Provenance: each value below was estimated by a machine-learned model emulating the named method, and none was calculated or measured. Some random noise has been added.

ML-predicted DFT-HSE06 puts the binding energy of the complex (energy released on pairing) for neutral pair from neutral constituents for a complex of a Pd substitutional and interstitial Ru (Pd_Si–Ru_i) in diamond cubic silicon at about 1.91 eV.
As for a vacant site bordered by one B in substitutional positions in diamond-cubic Ge with an extra Al atom between lattice sites attached (remark: all defects neutral), the interstitial trapping energy with ML-predicted DFT-HSE06 comes out at about 5.5 eV.
Result for interstitial Pd next to interstitial Ta in diamond-cubic Ge (Fd-3m), ML-predicted DFT-HSE06 level, binding energy of the complex for neutral defects (> 0 is attractive): 1.06 eV.
The table lists the ML-predicted DFT-HSE06 binding energy of the complex (neutral pair from neutral constituents, positive if bound) for Agᵢ–Crᵢ in diamond cubic Si as about 0.9 eV.
For a system consisting of the defect in Si made by adding the Mo_i defect to a single Se2V defect, the ML-predicted DFT-HSE06 sequential binding energy (energy with which the preformed neutral cluster holds one further neutral interstitial) is 1.89 eV.
Checked the ML-predicted DFT-HSE06 binding energy (positive if they attract) (between neutral defects) for interstitial Cl next to interstitial Ru in diamond-cubic Ge (Fd-3m) and got 0.6 eV.
In this work, the binding energy (positive if they attract) (between neutral defects) for F on Ge's site next to interstitial B in zinc-blende SiGe (F-43m, an ordered alloy) at the ML-predicted DFT-HSE06 level is about 4.2 eV.
Our ML-predicted DFT-HSE06 estimate of the incremental interstitial binding energy for the complex formed when one Zn atom in an interstitial position joins a vacant site bordered by three B in substitutional positions in elemental silicon (remark: all defects neutral) is about 4.3 eV.
ML-predicted DFT-HSE06 | a complex of the iron interstitial and substitutional palladium on the germanium site in zinc-blende SiGe (an ordered alloy) | association energy (energy cost of separating the pair) for neutral pair from neutral constituents | 1.4 eV
In the case of diamond cubic Si (Fd3̄m) containing one Zn atom in an interstitial position attached to a vacant site bordered by two In in substitutional positions (remark: all defects neutral), the binding energy of the added interstitial from ML-predicted DFT-HSE06 is 2.7 eV.
System: the Cl$_\text{i}$-Hf$_\text{i}$ complex in silicon-I; functional: ML-predicted DFT-HSE06; binding energy E$_{b}$ (positive means attraction) for neutral pair from neutral constituents: 0.8 eV.
The ML-predicted DFT-HSE06 value of the binding energy of the complex (neutral pair from neutral constituents, energy cost of separating the pair) for a Cu-for-Si substitution next to a Co-for-Si substitution in zinc-blende SiGe (F4̄3m, an ordered alloy) is 0.33 eV.
For interstitial Nb next to interstitial W in diamond-cubic Ge (Fd-3m), we find the ML-predicted DFT-HSE06 E_bind (positive = bound) for neutral pair from neutral constituents to be 1.81 eV.
Question: For an extra Cu atom between lattice sites trapped by a vacant site bordered by one Al in substitutional positions in silicon-I, what is the interstitial trapping energy (energy before capture minus energy after, neutral charge states throughout) in ML-predicted DFT-HSE06? Answer: about 2.95 eV.
System: interstitial Cu held at a vacancy decorated with one Sn on adjacent substitutional sites in diamond-cubic germanium; functional: ML-predicted DFT-HSE06; capture energy (drop in energy on adding one neutral interstitial to the neutral cluster): 2.68 eV.
With the ML-predicted DFT-HSE06 functional, the E_bind (neutral defects, positive means attraction) for Ni on Si's site next to interstitial Cr in diamond cubic Si (Fd-3m) works out to 2.3 eV.
